| Formula | Theory | Grain-boundary segregation free energy ΔG_seg [eV] |
|---|---|---|
| C in Ni at 850 K | ML-r2SCAN | -0.8 |